{"formula": "hafnium disulfide", "sg": "No. 164", "case": "neutral S vacancy (V_S), S-rich growth conditions", "xc": "ML-r²SCAN+rVV10", "formation energy [eV]": 4.1}
{"formula": "Al14Ca3H2O25", "sg": "No. 2", "case": "neutral O vacancy (V_O), O-rich growth conditions", "xc": "ML-DFT-r2SCAN", "formation energy [eV]": 5.4}